Surrogate-model predictions for known or invented materials (not first-principles results)

We ran ML-r2SCAN on NiGa on BP(110) and found that its interfacial energy per unit area (γ_int) is 1.64 J/m2.
We ran ML-r2SCAN+U on HNiPO4 (Cc, #9) and found that its estimated energy band gap is 4.21 eV.
When In7Rb3Te21As8 (Cmcm, #63) (temperature: 300) is calculated with ML-r2SCAN+rVV10, the isotopically pure average lattice thermal conductivity at 300 K (r2SCAN, BTE) is 0.33 W/mK.
We ran ML-HSE06 on ordered Cd0.5Zn0.5SnSb2 (I-4, #82) and found that its estimated energy band gap is 0.31 eV.
When Ca-site Li in calcium thiocyanate (C2/c, #15) is calculated with ML-DD-RSH-CAM (remark: further charges may be stable), the E(0/−1) - E_VBM is 1.21 eV.
When Ta15Zn32AsO72 (P3, #143) is calculated with ML-r2SCANh, the estimated energy band gap is 4.37 eV.
When Al16Co3Y4(001) (P4/mmm, #123) is calculated with ML-r2SCAN, the E_ads of CO (r2SCAN) is -2.06 eV.
We ran ML-r2SCAN on amorphous Si62B38 oxynitride with 29% N (remark: a learned potential made the glass) and found that its static relative permittivity is 4.50.
We ran ML-r2SCAN+rVV10 with HSE06 band edges on the dicobalt silicide (101) [Pnma]/cesium hexafluorogermanate (110) [Fm-3m] interface (remark: this method failed a lab check) and found that its φBn is 2.27 eV.
When Ag(i) diffusion in AgDyBaTe3 (Cmcm, #63) (ion charge: 1, path: the easiest) is calculated with ML-r2SCAN+rVV10 on a learned potential's paths, the activation barrier for hopping is 0.73 eV.
We ran ML-r2SCAN on YRh2Se2 (I-4m2) and found that its elastic shear modulus is 32.8 GPa.
We ran ML-r2SCAN on ordered Ba0.125Sr0.875ZrO3 (Pm-3m, #221) and found that its elastic shear modulus is 99 GPa.
We ran ML-HSE06 on Cs3MgBr8 (C2/m) and found that its estimated energy band gap is 1.61 eV.
We ran ML-r2SCAN+rVV10 on melt-quenched amorphous Si18.8B7.7Y6.2Al5.8O50.5N11.1 (remark: a learned potential made the glass) and found that its density (d) is 2.99 g/cm3.
We ran ML-r2SCAN+U on Sr2NiO2 (C2/c) and found that its elastic shear modulus is 33.6 GPa.
When strontium titanate/silver niobate, coherently strained to (001)-oriented GdScO3 is calculated with an ML model of a dielectric-dependent hybrid + spin-orbit coupling (remark: this method failed a lab check), the valence-band offset (first layer minus the second layer) is -0.53 eV.
When the interface between PdSn3 and silicon(111) is calculated with ML-r2SCAN, the interfacial energy per unit area (γ_int) is 0.55 J/m2.
When the CaZr/a-Al2O3 interface is calculated with ML-r2SCAN (remark: a learned potential made the glass; this method failed a lab check), the gate electrode EWF is 3.29 eV.
We ran ML-r2SCAN+rVV10 on Na9Si2O11N (P1, #1) and found that its K0 is 51.6 GPa.
We ran ML-r2SCAN+rVV10 with HSE06 band edges on cobalt aluminide (110) bonded to tantalum pentoxide (111) and found that its φBn is 0.94 eV.
We ran ML-r2SCAN+U on TiGe6NbMoF24 (P-1) and found that its estimated energy band gap is 2.28 eV.
We ran ML-r2SCAN on CdSiN2 (I-42d, #122) (for T = 300 K) and found that its lattice thermal conductivity without isotope scattering is 28.0 W/mK.
We ran ML-HSE06 on Hg2Nb2Li2Na3SbO12 (C2/m, #12) and found that its estimated energy band gap is 3.29 eV.
We ran ML-r2SCAN+rVV10 with HSE06 band edges on the H interstitial in dirubidium disulfide (P-62m, #189) (remark: further charges may be stable) and found that its E(0/−1) - E_VBM is 1.18 eV.